Machine-learning estimates, not calculations

Q: What does surrogate r²SCAN+rVV10 give for cubic TmAu(100) on a tetragonal Ta₂Ni(110) substrate?
A: The work of separation W_sep is 3.94 J/m2.

Task: estimate the surrogate r²SCAN+rVV10 result for monoclinic Bi₂In₄S₉(001) on a rhombohedral BiAlO₃(112̄0) substrate.
Answer: work of separation W_sep 0.96 J/m2

Task: estimate the surrogate r²SCAN+rVV10 result for rhombohedral LiPb(101̄1) on a tetragonal Ta₂Si(101) substrate.
Answer: work of separation W_sep 2.03 J/m2

Task: estimate the surrogate r²SCAN+rVV10 result for P4/mmm NbRu(110) on P4/mmm MnIr(110).
Answer: work of separation W_sep 4.8 J/m2

Task: estimate the surrogate r²SCAN+rVV10 result for delafossite PtCoO₂(011̄2) on an orthorhombic LaLuO₃(001) substrate (remark: this method failed a lab check: work of separation).
Answer: work of separation W_sep 1.87 J/m2

Q: What does surrogate r²SCAN+rVV10 give for tetragonal ZnF₂(100) on a cubic antiperovskite Na₃OCl(100) substrate?
A: The work of separation W_sep is 1.38 J/m2.

Q: What does surrogate r²SCAN+rVV10 give for a film of Ni(111) on TiSi-terminated Mn5Si3-structured Ti₅Si₃(0001) (remark: this method has passed no lab check, and failed one on pairs that react)?
A: The work of separation W_sep is 4.3 J/m2.

Q: What does surrogate r²SCAN+rVV10 give for cubic ScPd₃(111) on a L12 ThRh₃(100) substrate?
A: The work of separation W_sep is 3.54 J/m2.

Q: What does surrogate r²SCAN+rVV10 give for orthorhombic LaRh(010) on a tetragonal Sn(110) substrate?
A: The work of separation W_sep is 2.08 J/m2.

Task: estimate the surrogate r²SCAN+rVV10 result for cubic Cu₃Au(111) on a monoclinic ZnV₂O₆(101̄) substrate (remark: this method failed a lab check: work of separation).
Answer: work of separation W_sep 0.87 J/m2

Task: estimate the surrogate r²SCAN+rVV10 result for TaN(101̄0) [P6̄m2] on a t-ZrO₂(001) substrate (remark: this method failed a lab check: work of separation).
Answer: work of separation W_sep 0.8 J/m2

Q: What does surrogate r²SCAN+rVV10 give for tetragonal FePt(101) on a hexagonal Pt₂Si₃(0001) substrate?
A: The work of separation W_sep is 3.02 J/m2.